Machine-learning estimates, not calculations

m-ZrO2, nearest-neighbour configuration of a single Sn atom replacing Zr and substitutional Si on the Zr site
functional: ML-estimated HSE06
remark: shallow levels aren't counted
0/-2 charge-state transition energy above the VBM: 4.02 eV

monoclinic HfO2, one N atom in an interstitial position as a nearest neighbour of the V_O defect
functional: ML-estimated HSE06
remark: shallow levels aren't counted
ε(+4/+3) − E_V: 1.29 eV